film of Sr(001) on CaO(110) | ML-r²SCAN+rVV10 (remark: this method failed a lab check) | ideal work of separation: 1.19 J/m^2
CoAl(110) on Si-ended CoSi(111) (FeSi structure) | ML-r²SCAN+rVV10 (remark: this method failed a lab check) | ideal work of separation: 3.54 J/m^2
film of Bi(0001) on BaO-terminated BaZrO3(001) | ML-r²SCAN+rVV10 (remark: this method failed a lab check) | ideal work of separation: 0.32 J/m^2
film of RuAl(110) on ZnF2(110) | ML-r²SCAN+rVV10 (remark: this method failed a lab check) | ideal work of separation: 0.82 J/m^2